# A fitted model's guesses for known or invented materials (not first-principles results)

Q: What does ML-DFT (r2SCAN) give for La5Pd4In4 in I4/m?
A: The ε_2^inter(1 eV) is 34.2.

Task: estimate the ML-DFT (r2SCAN) result for LaNbPd2Zn2 in P-3m1.
Answer: ε_2^inter(1 eV) 33.6

Q: What does ML-DFT (r2SCAN) give for Ba5Sn4 in C2/m?
A: The ε_2^inter(1 eV) is 11.3.

Task: estimate the ML-DFT (r2SCAN) result for KMg3CdAg in P4/nmm.
Answer: ε_2^inter(1 eV) 27.5

Q: What does ML-DFT (r2SCAN) give for Zr3Y4 in I4/mmm?
A: The ε_2^inter(1 eV) is 37.2.

Q: What does ML-DFT (r2SCAN) give for CaScGa4Al2 in R-3m?
A: The ε_2^inter(1 eV) is 40.9.

Q: What does ML-DFT (r2SCAN) give for La2Pd4ZnAs3 in P-4m2?
A: The ε_2^inter(1 eV) is 23.6.

Q: What does ML-DFT (r2SCAN) give for Zn2MgGa2 in Immm?
A: The ε_2^inter(1 eV) is 46.0.

Task: estimate the ML-r2SCAN+rVV10 result for Nb5Ir2S3O10 in C2/m.
Answer: ε_2^inter(1 eV) 4.70

Q: What does ML-DFT (r2SCAN) give for Ta2Nb2FeNi33Pt6 in Fmmm?
A: The ε_2^inter(1 eV) is 57.

Task: estimate the ML-DFT (r2SCAN) result for Sr3Ge2Si2 in C2/m.
Answer: ε_2^inter(1 eV) 14.3

Q: What does ML-DFT (r2SCAN) give for In2CoMo2Ir3 in Cmmm?
A: The ε_2^inter(1 eV) is 40.7.